Neural-network predictions for known or invented materials (not simulated directly)

According to ML-r²SCAN, Y2CuIn (space group P4/mmm) has a shear elastic modulus of 34.3 GPa. According to ML-r2SCAN+U, CsNaPbAs2O6 (space group P2_1/c, monoclinic) has a shear elastic modulus of 14.3 GPa. At the ML-r²SCAN level, ThRhAl (space group P-62m, hexagonal) shows a shear elastic modulus of 42.7 GPa. According to ML-r²SCAN, PaV4Pt (space group F-43m, cubic) has a shear elastic modulus of 57 GPa.